BaGa12O19 (P63/mmc) was studied in ML-r2SCAN, where its c-axis electron effective mass equals 0.30 m0.
A neutral oxygen vacancy in M-type terbium tantalate (O-rich) was studied in ML-r²SCAN+rVV10 (remark: 4f moments left out), where its ΔM<sub>tot</sub> equals 0.00 Bohr magnetons.
Within ML-r²SCAN+rVV10, hexagonal SrAg<sub>5</sub> (10-10) covered by fcc Ni (111) is found to have a contact potential difference V<sub>CPD</sub> of 1.10 eV.
Within ML-r²SCAN + SOC, KScPo2 (I-42d) is found to have a r2SCAN band gap with spin-orbit coupling of 1.34 eV.